Rough figures, taken from calculations and perturbed at random.

Here the barrier to migration along the (0 0 1) plane for diffusion of interstitial H in anatase TiO<sub>2</sub> (I4<sub>1</sub>/amd, tetragonal, q=+1) is given by approximate HSE as about 0.29 eV.
With the approximate HSE functional, the conduction band offset (In<sub>0.25</sub>Ga<sub>0.75</sub>As relative to GaAs) for the interface of In<sub>0.25</sub>Ga<sub>0.75</sub>As grown on (001) GaAs works out to -0.28 eV.
Here the unrelaxed work of adhesion for a crystalline Zr<sub>3</sub>Nb/a-ZrO<sub>2</sub> gate stack, with 7 O/nm² at the interface (remark: a learned potential made the glass) is given by approximate r²SCAN as about 2.97 J/m^2.
In the case of B in place of Al or Ga at the interface of Al0.25Ga0.75N on GaN(0001) (2.85×10¹⁴ per cm²), the E<sub>rel</sub> (Al site, Al<sub>0.25</sub>Ga<sub>0.75</sub>N atomic layer 2, main interface site = 0) from approximate r²SCAN is 0.0 eV.
As for the LaFeO<sub>3</sub>(100)/ThO<sub>2</sub>(110) heterojunction, the valence band offset (film relative to the substrate) with approximate r2SCAN+rVV10 with HSE06 band edges comes out at about 0.81 eV.
For the Ti<sub>Si</sub>-Ge<sub>Si</sub> complex in β-Si<sub>3</sub>N<sub>4</sub> (remark: Ge_Si–Ti_Si(-3) has rearranged away from the named sites; some electrons of Ge_Si–Ti_Si(-3) may be the host's own), we find the approximate HSE metastable (-3/-2) CTL below the CBM to be 0.8 eV.
The donor ionization energy (0/+1) for the H<sub>i</sub>-Zn<sub>Al</sub> complex in α-Al<sub>2</sub>O<sub>3</sub>, according to approximate HSE, is 7.53 eV.
